Approximate values from a learned model for possibly hypothetical materials:

potassium metatitanate [Pnma, no. 62]; ML-DD-r²SCANH with spin-orbit coupling; minimum direct energy gap less the fundamental gap with the dielectric-dependent hybrid DD-r²SCANH: 0.024 eV
RbSbSe3 [P21, no. 4]; ML-r2SCAN; estimated lowest direct bandgap: 1.51 eV
Th2Sc2SiIrO11 [Fd-3m, no. 227]; ML-r2SCAN; spin polarization at the Fermi level: -96 %
AlGa4Zn3Cu2 [P-4m2, no. 115]; ML-r2SCAN; bulk resistivity × electron mean free path: 10.3 ×10⁻¹⁶ Ω m²